Estimates for ideal, clean interfaces

film of ThNi2 (10-10) (P6/mmm) on CdS (110) (F-43m) | ML-estimated r²SCAN+rVV10 (remark: this method failed a lab check: work of separation) | work of interfacial separation: 2.1 J/m^2
film of KLaTe2 (10-14) (R-3m) on CaO2 (001) (I4/mmm) | ML-estimated r²SCAN+rVV10 | work of interfacial separation: 0.51 J/m^2
film of MgPd (100) (Pm-3m) on HfIr3 (100) (Pm-3m) | ML-estimated r²SCAN+rVV10 | work of interfacial separation: 3.94 J/m^2
film of Ni3B (010) (Pnma) on La2O2Te (102) (I4/mmm) | ML-estimated r²SCAN+rVV10 (remark: this method failed a lab check: work of separation) | work of interfacial separation: 1.7 J/m^2
film of LiZnN (110) (F-43m) on GeAsSe (001) (Pnna) | ML-estimated r²SCAN+rVV10 | work of interfacial separation: 0.48 J/m^2
film of Mo3Ga (111) (Pm-3n) on FePd (101) (P4/mmm) | ML-estimated r²SCAN+rVV10 | work of interfacial separation: 3.81 J/m^2
film of LiRhO2 (10-14) (R-3m) on InSe (0001) (R3m) | ML-estimated r²SCAN+rVV10 | work of interfacial separation: 0.56 J/m^2
film of Ti (10-10) (P6_3/mmc) on Bi2Te2S (0001) (R-3m) | ML-estimated r²SCAN+rVV10 (remark: this method failed a lab check: work of separation) | work of interfacial separation: 2.53 J/m^2
Y (0001) coating on 4H-type SiC (10−10) | ML-estimated r²SCAN+rVV10 (remark: this method failed its lab check) | work of separation (WoS): 3.68 J/m^2
film of Ag (100) (Fm-3m) on BaAg5 (0001) (P6/mmm) | ML-estimated r²SCAN+rVV10 | work of interfacial separation: 2.04 J/m^2
film of Ir4Si5 (001) (P2_1/m) on TiIr3 (110) (Pm-3m) | ML-estimated r²SCAN+rVV10 | work of interfacial separation: 5.13 J/m^2
film of Ti2O (01-11) (P-3m1) on TiSi2 (111) (Fddd) | ML-estimated r²SCAN+rVV10 | work of interfacial separation: 2.78 J/m^2
Os(0001) on Y2SiO5(−111) (X2 oxyorthosilicate structure) | ML-estimated r²SCAN+rVV10 (remark: this method failed a lab check: a work of adhesion's change between two substrates) | work of separation (WoS): 1.3 J/m^2
Os (0001) coating on MoC (10−10) | ML-estimated r²SCAN+rVV10 (remark: this method has passed no lab check, and failed one on pairs that react) | work of separation (WoS): 5.39 J/m^2
film of Mo2N (101) (I4_1/amd) on Ti3Al (0001) (P6_3/mmc) | ML-estimated r²SCAN+rVV10 | work of interfacial separation: 4.46 J/m^2
Cmce Ga(100) on Pnma Fe3C(010) | ML-estimated r²SCAN+rVV10 | work of interfacial separation: 3.16 J/m^2